Estimates, from a fitted model

For each compound: ML-estimated fundamental band gap [eV]; ML-estimated shear modulus μ [gigapascals]; ML-estimated high-frequency dielectric constant
K2SnBaS4 = 3.3 12.9 4.1
In2Sr4Te2Se5 = 2.0 20.3 6.3
SrZn0.4Pd0.6O3 = 1.8 43.1 6.1
Ga1.7Sb0.3Te0.006 = 0.68 28.2 22
ZnCu1.8Ag0.2SnSe4 = 1.0 24.2 9
NaGeAsS4 = 2.5 10.9 5.2
BiSCl0.98I0.02 = 1.9 14.7 7.9
SrNbBrO2 = 1.4 40.7 5.3